Surrogate-model predictions

{"compound": "β-Co(111)/KErTe2(0001)", "method": "ML-estimated r2SCAN+rVV10", "remark": "this method failed a lab check: work of separation", "work of separation W_sep [J/m²]": 0.4}
{"compound": "PbS(111)/GaAs(111)A", "method": "ML-estimated r2SCAN+rVV10", "work of separation W_sep [J/m²]": 0.5}
{"compound": "Pm-3m Ti3AlC(100) on C2/m Ni3Sn4(001)", "method": "ML-estimated r2SCAN+rVV10", "work of separation W_sep [J/m²]": 3.3}
{"compound": "Co2MnGa(110)/Fe(100)", "method": "ML-estimated r2SCAN+rVV10", "work of separation W_sep [J/m²]": 4.6}